Values estimated by a neural network for materials that may not exist

Calculations on the junction between Ba0.5Sr0.5HfO3 and LaGa0.5Sc0.5O3 (substrate: KNbO3(001)) with an ML model of a dielectric-dependent hybrid+SOC (remark: this method failed a lab check) yield a VBM of Ba0.5Sr0.5HfO3 relative to LaGa0.5Sc0.5O3 of -0.44 eV.
With an ML model of a dielectric-dependent hybrid+SOC, we obtain for the junction between LaAl0.75Sc0.25O3 and K0.5Ag0.5TaO3 (substrate: SrTiO3(001)) (remark: this method failed a lab check) a VBM of LaAl0.75Sc0.25O3 relative to K0.5Ag0.5TaO3 of -0.33 eV.